# A fitted model's guesses for real and hypothetical materials

We ran ML-DFT-r2SCAN on MgNiHg4 (Cmmm) and found that its average sound velocity is 1.28 km s⁻¹.